These calculated values have been blurred a little, so none is exact.

The short answer is that the approximate HSE06 conduction band offset of Si0.5Ge0.5 with respect to Si for the Si0.5Ge0.5/Si(110) interface (remark: the alloy is an ordered stand-in) is about -0.04 eV.
The conduction band offset of AlN with respect to GaN that approximate r2SCAN assigns to the AlN-on-GaN(0001) heterointerface is 1.48 eV.
Checked the approximate r2SCAN conduction band offset of In0.25Ga0.75N with respect to GaN for the In0.25Ga0.75N-on-GaN(0001) heterointerface and got about -0.52 eV.
The approximate HSE06 number for the conduction band offset of In0.5Al0.5As with respect to InP of the interface of In0.5Al0.5As on InP(001) is 0.28 eV.
Estimated conduction band offset of Si0.5Ge0.5 with respect to Si for the Si0.5Ge0.5/Si(001) interface (remark: the alloy is an ordered stand-in) (approximate r2SCAN): about 0.1 eV.
In the case of the interface of AlN on GaN(0001), the conduction band offset of AlN with respect to GaN from approximate r2SCAN is about 1.54 eV.
Method: approximate HSE06; property: conduction band offset of Si with respect to Si0.75Ge0.25; structure: the interface of Si on Si0.75Ge0.25(001) (remark: the alloy is an ordered stand-in); value: 0.05 eV.
The conduction band offset of GaAs with respect to Ge for the interface of GaAs on Ge(001), according to approximate HSE06, is about -0.10 eV.
Our approximate HSE06 estimate of the conduction band offset of In0.5Al0.5As with respect to InP for the In0.5Al0.5As-on-InP(001) heterointerface is 0.17 eV.
For the Ge-on-Si(110) heterointerface, the conduction band offset of Ge with respect to Si at the approximate HSE06 level of theory is about 0.06 eV.
Evaluating the conduction band offset of AlAs with respect to GaAs for the AlAs-on-GaAs(001) heterointerface with approximate r2SCAN gives about 0.28 eV.
Estimated conduction band offset of Ge with respect to Si for the interface of Ge on Si(111) (approximate HSE06): about 0.30 eV.
Note that the approximate r2SCAN conduction band offset of Si0.5Ge0.5 with respect to Si for the interface of Si0.5Ge0.5 on Si(111) (remark: the alloy is an ordered stand-in) is -0.08 eV.
Going by approximate HSE06, the conduction band offset of In0.25Ga0.75As with respect to GaAs for the In0.25Ga0.75As-on-GaAs(001) heterointerface should be -0.21 eV.
The entry for the interface of Al0.25Ga0.75N on GaN(0001) records the approximate HSE06 conduction band offset of Al0.25Ga0.75N with respect to GaN as about 0.25 eV.
The predicted conduction band offset of Si0.5Ge0.5 with respect to Si for the Si0.5Ge0.5/Si(111) interface (remark: the alloy is an ordered stand-in), using approximate HSE06, is about 0.11 eV.
